Estimates for ideal, clean interfaces

a film of YNiSb (100) on AlSb (110) was studied in estimated r2SCAN+rVV10, where its work of separation equals 1.28 J/m².
Within estimated r2SCAN+rVV10, a film of ZnSiAs2 (101) on BaSnO3 (110) is found to have a work of separation of 0.88 J/m².